Estimates for ideal, clean interfaces

## VB (101) (CrB type)/Zr (0001) interface
estimated r2SCAN+rVV10 results
remark: this method has passed no lab check, and failed one on pairs that react
work of separation: 4.25 J/m²